Surrogate-model predictions

| Compound | Functional | Remark | Result |
|---|---|---|---|
| R-3m Sb(0001) on R-3m B(10-11) | estimated r2SCAN+rVV10 | this method failed a lab check: work of separation | work per unit area to separate the interface into two free surfaces 1.86 J/m^2 |
| Ni(001) on B-ended AlB2(0001) (aluminium diboride structure) | estimated r2SCAN+rVV10 | this method has passed no lab check, and failed one on pairs that react | reversible work per unit area to separate the interface into two free surfaces 4.36 J/m^2 |
| tetragonal Ti3Ge (110)/monoclinic Cu2GeS3 (010) | estimated r2SCAN+rVV10 | this method failed a lab check: work of separation | work per unit area to separate the interface into two free surfaces 2.52 J/m^2 |
| orthorhombic ScGe (001)/tetragonal Sr2TiO4 (110) | estimated r2SCAN+rVV10 | this method failed a lab check: work of separation | work per unit area to separate the interface into two free surfaces 1.53 J/m^2 |
| P63/mmc Ti(0001) on Cmcm ZrGe2(001) | estimated r2SCAN+rVV10 | - | work per unit area to separate the interface into two free surfaces 3.68 J/m^2 |
| baddeleyite-type HfO2 (−111) covered by Re (0001) | estimated r2SCAN+rVV10 | this method failed a lab check: a work of adhesion's change between two substrates | reversible work per unit area to separate the interface into two free surfaces 1.55 J/m^2 |
| Pnma Ir3Si4(100) on Fd-3m Si(100) | estimated r2SCAN+rVV10 | this method failed a lab check: work of separation | work per unit area to separate the interface into two free surfaces 3.48 J/m^2 |
| face-centered cubic Au (100)/cubic YB12 (100) | estimated r2SCAN+rVV10 | - | work per unit area to separate the interface into two free surfaces 2.21 J/m^2 |
| orthorhombic Pd3S (001)/1T-PtTe2 (0001) | estimated r2SCAN+rVV10 | - | work per unit area to separate the interface into two free surfaces 1.67 J/m^2 |
| rhombohedral ZnTiO3 (0001)/monoclinic ZnSiO3 (100) | estimated r2SCAN+rVV10 | - | work per unit area to separate the interface into two free surfaces 1.92 J/m^2 |
| hexagonal TiSe (10-10)/cubic ZrRu (110) | estimated r2SCAN+rVV10 | - | work per unit area to separate the interface into two free surfaces 2.34 J/m^2 |
| monoclinic Ta2Se3 (10-1)/trigonal Co2AlSi2 (0001) | estimated r2SCAN+rVV10 | - | work per unit area to separate the interface into two free surfaces 0.57 J/m^2 |
| P6/mmm ZrB2(10-11) on Fm-3m HgPo(100) | estimated r2SCAN+rVV10 | - | work per unit area to separate the interface into two free surfaces 1.93 J/m^2 |
| orthorhombic Ag3Sn (001)/cubic KCl (100) | estimated r2SCAN+rVV10 | this method failed a lab check: work of separation | work per unit area to separate the interface into two free surfaces 0.28 J/m^2 |
| cubic V3Ge (100)/tetragonal BaNb4O6 (001) | estimated r2SCAN+rVV10 | - | work per unit area to separate the interface into two free surfaces 2.12 J/m^2 |
| face-centered cubic Pt (110)/trigonal Co2AlSi2 (0001) | estimated r2SCAN+rVV10 | - | work per unit area to separate the interface into two free surfaces 4.54 J/m^2 |
| Fm-3m VH2(110) on Ia-3 Dy2O3(110) | estimated r2SCAN+rVV10 | this method failed a lab check: work of separation | work per unit area to separate the interface into two free surfaces 1.68 J/m^2 |
| tetragonal Ta2Si (101)/hexagonal NbN (10-11) | estimated r2SCAN+rVV10 | - | work per unit area to separate the interface into two free surfaces 4.32 J/m^2 |
| orthorhombic Ta5B6 (010)/monoclinic LaNbO4 (110) | estimated r2SCAN+rVV10 | this method failed a lab check: work of separation | work per unit area to separate the interface into two free surfaces 1.25 J/m^2 |
| orthorhombic SrGa2Te4 (110)/hexagonal WSe2 (0001) | estimated r2SCAN+rVV10 | - | work per unit area to separate the interface into two free surfaces 0.21 J/m^2 |
| P4/mbm Mo3B2(201) on I-42d CuGaSe2(101) | estimated r2SCAN+rVV10 | this method failed a lab check: work of separation | work per unit area to separate the interface into two free surfaces 2.01 J/m^2 |
| hexagonal NiSb (10-10)/orthorhombic ZrGe2 (021) | estimated r2SCAN+rVV10 | - | work per unit area to separate the interface into two free surfaces 1.35 J/m^2 |
| R-3m GeSb2Te4(0001) on P-6m2 GaSe(0001) | estimated r2SCAN+rVV10 | - | work per unit area to separate the interface into two free surfaces 0.21 J/m^2 |
| cubic LaZn (110)/cubic YNiBi (110) | estimated r2SCAN+rVV10 | this method failed a lab check: work of separation | work per unit area to separate the interface into two free surfaces 1.95 J/m^2 |
| Zn(0001) on V2C(110) (ζ-Fe2N structure) | estimated r2SCAN+rVV10 | this method has passed no lab check, and failed one on pairs that react | reversible work per unit area to separate the interface into two free surfaces 3.14 J/m^2 |
| I41/a BaWO4(101) on Fdd2 PdF4(110) | estimated r2SCAN+rVV10 | - | work per unit area to separate the interface into two free surfaces 0.73 J/m^2 |
| hexagonal ZnO (10-10)/orthorhombic Li2PdO2 (001) | estimated r2SCAN+rVV10 | - | work per unit area to separate the interface into two free surfaces 0.93 J/m^2 |
| pyrochlore Bi2Ru2O7 (100)/cubic ScS (100) | estimated r2SCAN+rVV10 | - | work per unit area to separate the interface into two free surfaces 2.03 J/m^2 |
| Pnnm PtGe2(101) on Fm-3m KBr(110) | estimated r2SCAN+rVV10 | this method failed a lab check: work of separation | work per unit area to separate the interface into two free surfaces 0.38 J/m^2 |
| Fd-3m ZrW2(111) on P4/mmm MnGa(001) | estimated r2SCAN+rVV10 | - | work per unit area to separate the interface into two free surfaces 4.87 J/m^2 |
| cubic LaZn (100)/bct In (110) | estimated r2SCAN+rVV10 | - | work per unit area to separate the interface into two free surfaces 1.91 J/m^2 |
| I4/mmm Pt2Si(101) on Pmmn RuB2(100) | estimated r2SCAN+rVV10 | - | work per unit area to separate the interface into two free surfaces 3.08 J/m^2 |